Machine-learning estimates for real and hypothetical materials

When ErZnAsO (#129) is calculated with ML-r2SCAN+rVV10, the mean lattice thermal conductivity with one isotope of each element at 300 K by the Boltzmann equation in r2SCAN is 5.9 W/(m K). When the interface between ScAg and gallium phosphide (100) is calculated with ML-DFT-r2SCAN, the interface energy is -1.05 J/m². When Ca5Ag2F12 (#12) is calculated with ML-DFT-r2SCAN, the energy of formation is -3.52 eV per atom. We ran ML-DFT-r2SCAN on Hf4AlN2As (#26) and found that its plasma frequency is 3.23 eV. We ran ML-DFT-r2SCAN on the (012) surface plane of LaInO3 (#11) and found that its ionization potential is 5.74 eV. When AgCdAuF6 (#102) is calculated with ML-DFT-r2SCAN, the mean electron mass is 4.4 electron masses. When In3Ag4Sn7 (#12) is calculated with ML-DFT-r2SCAN, the plasma frequency is 5.29 eV. We ran ML-DFT-r2SCAN on Nb11WB12 (#44) and found that its bulk modulus is 279 GPa. We ran ML-DFT-HSE06 on amorphous Ge28Si10As6Se42Te14 (remark: a learned potential made the glass) and found that its estimated gap without tail states is 1.86 eV. We ran ML-r2SCAN+rVV10 on rhombohedral titanium(III) oxide (01-12) covered by cubic cadmium sulfide (110) (remark: this method failed a lab check) and found that its work of separation is 0.96 J/m². We ran ML-r2SCAN, quasi-harmonic to first order on Zr2Ni21B6 (#225) and found that its mean linear thermal expansion at 300 K by r2SCAN is 9.5 10⁻⁶/K. When Tb3Fe9Si2C3 (#12) is calculated with ML-DFT-HSE06 (remark: 4f levels left out), the estimated band gap is 0.00 eV. We ran ML-DFT-HSE06 on Sn4Ru7S14Br8 (#143) and found that its estimated band gap is 1.13 eV. When glassy Ti–Nb–Ta–O (12.8 at.% Ti, 12.2 at.% Nb, 5.5 at.% Ta and 69.6 at.% O) is calculated with ML-r2SCAN+rVV10 (remark: a learned potential made the glass), the Young's modulus is 91 GPa. When the (10-11) surface plane of Y6TeO12 (#148) (from the bulk band edges) is calculated with ML-DFT-r2SCAN, the ionization potential is 6.35 eV. When monolayer PdS2 on PtTe is calculated with ML-r2SCAN+rVV10, the unrelaxed work of separation is 0.32 J/m². We ran ML-r2SCANh on LiBTi2O6 (#147) and found that its static permittivity is 22.4. When the cubic barium telluride (100)/tetragonal hafnium silicate (110) heterojunction is calculated with ML-r2SCAN+rVV10 with HSE06 band edges, the valence offset (film less substrate) is 4.46 eV. When Li7AsO2 (#139) is calculated with ML-HSE06+D3, the estimated band gap is 2.49 eV. We ran ML-DFT-r2SCAN on the interface between trinickel silicide and gallium phosphide (100) and found that its interface energy is 1.07 J/m². We ran ML-DFT-HSE06 on MgRuRhSb (#216) and found that its estimated band gap is 0.00 eV. We ran ML-DFT-PBEsol on the (103) surface of TaNbGeSc3 (P4mm) and found that its surface energy is 1.60 J/m². We ran ML-r2SCAN+rVV10 on glassy Sn–Ga–Zr–In–O (14 at.% Sn, 11.9 at.% Ga, 6.1 at.% Zr, 4 at.% In and 64 at.% O) (remark: a learned potential made the glass) and found that its Young's modulus is 127 GPa. When amorphous As83Ta17 oxide is calculated with an ML model of a learned potential, the density is 4.27 g/cm³.